Properties predicted by machine learning for materials that may not exist (not calculations)

* C12H14N2O7S (P-1): ML-DFT-r2SCAN summed IR intensity ΣI_IR 17842 km/mol
* Y6Al2CdHgS14 (C2/c): ML-r2SCAN and HSE06 summed IR intensity ΣI_IR 11977 km/mol
* TiCaBa₃N₄ (No. 52): ML-DFT-r2SCAN summed IR intensity ΣI_IR 10559 km/mol
* Al₂CaAs₂ (No. 166): ML-DFT-r2SCAN summed IR intensity ΣI_IR 1885 km/mol
* cubic Mo₂HfO₈ (No. 198): ML-DFT-r2SCAN summed IR intensity ΣI_IR 13788 km/mol
* In2TeS (P-6m2): ML-r2SCAN+rVV10 and HSE06 summed IR intensity ΣI_IR 786 km/mol
* BaSe3 (P-421m): ML-r2SCAN+rVV10 and r2SCAN summed IR intensity ΣI_IR 462 km/mol
* ScTlBr3 (Pnma): ML-r2SCAN+rVV10 and r2SCAN summed IR intensity ΣI_IR 932 km/mol